compound  symmetry  system  theory  remark  result
BaIn2LaCl8  P2/m  -  ML-HSE  -  estimated energy band gap 1.13 eV
Ge₁₁Si₁₈As₃  P1  pair of As_Si and Si_As antisite defects, charge: 0  ML-r²SCAN  -  antisite pair formation energy (nearby sites) -0.25 eV
LaMg₂Rh  Cmcm  (0 1 0) facet  ML-r²SCAN  -  work function φ 2.68 eV
tetragonal InGaSb₂(100) [zincblende (110)] on monoclinic TaON(100)  -  -  ML-r2SCAN+rVV10 with HSE06 band edges  -  VBO (InGaSb₂ − TaON) 2.69 eV
HfZrTiN₂  Pmn2₁  -  ML-GGA-PBEsol  -  shear modulus 130 GPa
Ca₂IBr₃  P3̄m1  (0001) facet  ML-r2SCAN+rVV10  -  E_vac − E_VBM 7.32 eV
a-Zn₃₀.₈B₁₆.₆O₄₆.₉N₅.₈  -  -  ML-r2SCAN+rVV10  a learned potential made the glass  modulus of elasticity 80 GPa
CsPaCl₁₄  P1  -  ML-HSE  -  high-frequency dielectric constant 2.95
a-HfSiO₄ with a crystalline Ni₃Ti overlayer, interfacial oxygen 7 nm⁻²  -  -  ML-r²SCAN  a learned potential made the glass; this method failed a lab check  metal gate effective work function 4.97 eV
Na₁₂HgBr₆O₅  I4/mmm  -  ML-r2SCAN+rVV10  -  effective mass (holes) 7.4 m0
rhombohedral NaHoS₂(101̄4) on rhombohedral GeSb₂Te₄(0001)  -  -  ML-r2SCAN+rVV10 with HSE06 band edges  4f levels left out  VBO (NaHoS₂ − GeSb₂Te₄) -1.06 eV
Ca on an AlGaN₂(0001̄) substrate  -  -  ML-r2SCAN with HSE06 band edges  this method failed a lab check  Schottky barrier height for electrons 2.03 eV
moskvinite KNa₂YSi₆O₁₅  -  substitutional Zr impurity at the Y site  ML-HSE  further charges may be stable  ε(0/−) − Ev 6.80 eV
Cs₄Ba₂BiP₂Au₃  Pc  (0 0 1) facet, from the bulk band edges  ML-HSE  -  E_vac − E_VBM 1.93 eV
Zn2Ge3O8  Cc  -  ML-r²SCAN  -  ΔHf -1.76 eV atom⁻¹
SrTe₄O₉  C2/c  O interstitial, at the chemical potential limit most favorable to the defect  ML-r2SCAN with HSE06 band edges  further charges may be stable  E_form (EF at midgap) 1.07 eV